Surrogate-model predictions for possibly hypothetical materials

Cd(0001) on Al-ended Ti3AlC2(0001) (312 MAX structure)
functional: ML-r2SCAN+rVV10
remark: this method failed a lab check
work of separation: 1.42 J/m²

TlV4O8 (Cm)
functional: ML-r2SCAN+U
hole mass: 5.1 m_e

RuAl/AlN(10-10) contact
functional: ML-r2SCAN with HSE06 band edges
remark: this method failed a lab check
electron barrier: 2.92 eV

SrSi6N8(110) (Imm2) on top of MgO(100) (Fm-3m), coincidence cell 2
functional: ML-r2SCAN+rVV10 with HSE06 band edges
valence offset (film less substrate): 1.80 eV

Pr5NdSi4Ag2Sn2 (P1)
functional: ML-r²SCAN
shear modulus: 42.5 GPa

NaCuReCl6 (P21)
functional: ML-r2SCAN+rVV10
shear modulus: 9.7 GPa

CsSi (P4_2/nmc), vacancy on the silicon sublattice (V_Si)
functional: ML-HSE
remark: further charges may be stable
transition level above valence band (0/-1): 1.64 eV

AgInSe2 (I-42d), (110) facet
functional: ML-r²SCAN
surface energy: 0.35 J/m2

Fm-3m NaBr(100) on P4/nmm LiOH(001)
functional: ML-r2SCAN+rVV10 with HSE06 band edges
valence offset (film less substrate): 0.27 eV

B2SbP (I-42d), Sb on P's site, in the growth that favours it most
functional: ML-r2SCAN+rVV10 with HSE06 band edges
remark: further charges may be stable
formation energy with Fermi level in mid gap: 0.61 eV

CdCl2 (P3m1)
functional: ML-r2SCAN+rVV10
bulk modulus: 23.3 GPa

BaInBi (P3m1)
functional: ML-r2SCAN+rVV10
mean electron mass: 0.275 m_e

Er3Y13Se24 (P1)
functional: ML-r²SCAN
hole mass: 1.13 m_e

NbCl4 (C2/m)
functional: ML-r2SCAN and r2SCAN+rVV10
static permittivity: 7.1

CuPb8O8 (Fm-3m), (111) facet
functional: ML-r²SCAN
work function: 3.79 eV

amorphous Mn85La15 oxynitride with 11% N
functional: ML-r2SCAN with HSE06's shift
remark: a learned potential made the glass; this method failed a lab check
estimated Tauc gap: 3.58 eV

Ba3NiAs6Au2 (P31c)
functional: ML-r2SCAN+rVV10
plasma frequency: 3.09 eV

Pd4Pt5Sn (P-1)
functional: ML-r²SCAN
plasma frequency: 4.06 eV

La4Y2O9 (C2/m)
functional: ML-r²SCAN
bulk modulus: 128 GPa

La4Pa3AsO16 (I4_1/amd)
functional: ML-r²SCAN
static permittivity: 21.4

C4H5ClN4O2 (F-43m)
functional: ML-r2SCAN+rVV10
mean electron mass: 6.7 m_e

Hf11In3RuN19 (P2)
functional: ML-r²SCAN
electronic permittivity: 9.6

amorphous Sb15Al14Zr71
functional: ML-r2SCAN+rVV10
remark: a learned potential made the glass
density: 6.21 g/cm³

amorphous Sn0.73P0.22Ge0.05O2.11
functional: ML-r2SCAN+rVV10
remark: a learned potential made the glass
Young's modulus: 94 GPa

I41/a ZrGeO4(001) on I-42d CuGaSe2(101)
functional: ML-r2SCAN+rVV10 with HSE06 band edges
valence offset (film less substrate): -3.57 eV

MgSiO3 (C2/c), substitutional titanium impurity at the magnesium site (Ti_Mg)
functional: ML-HSE
remark: further charges may be stable
transition level above valence band (+1/0): 4.60 eV

amorphous Si0.8N0.2O2.1 on 4H-SiC
functional: ML-r2SCAN with hybrid band edges
remark: a learned potential made the glass; this method failed a lab check
electron barrier: 2.90 eV

NiAl(110) (Pm-3m) contact on Ag2BaGeS4(110) (I-42m)
functional: ML-r2SCAN+rVV10 with HSE06 band edges
remark: this method failed a lab check
electron barrier: 0.85 eV

CaS(100) (Fm-3m)/CrB4(100) (Pnnm)
functional: ML-r2SCAN+rVV10
remark: this method failed a lab check
work of separation: 1.72 J/m²

Ba3BiCNCl2 (Pnma), (100) surface, from the bulk band edges
functional: ML-HSE
ionization energy: 4.11 eV

W5Si3/GaN(10-10) contact
functional: ML-r²SCAN
interface energy: 1.83 J/m²

TaSi2/CdSe(0001) contact
functional: ML-r²SCAN
interface energy: 1.45 J/m²